Estimates, from a fitted model

Columns: ML-estimated band gap [eV]; ML-estimated incompressibility [GPa]; ML-estimated atomic volume [Å³/atom]
Nd2EuBeS5 is 1.73, 71, 21.4
RbB3P2S10 is 3.45, 16.9, 22.4
La0.99Ce0.01Cl3 (No. 176) is 6.73, 37.2, 26.7
Sr2.97La0.03SbN0.92O0.06 is 1.16, 52, 27.8
SrCe6TiAg2O13 is 2.66, 122, 14.85
Tl0.17TePb0.83 is 0.24, 38.7, 33.6
NaVBr2O8 is 2.71, 24.6, 14.68
Cs2Zn3Te4 is 2.71, 21.7, 34.4